As3FO12Sr5 (space group #176), V_{F} defect, at the chemical potential limit most favorable to the defect
functional: ML-r²SCAN with HSE06 band edges
remark: further charges may be stable
formation energy with Fermi level in mid gap: -0.10 eV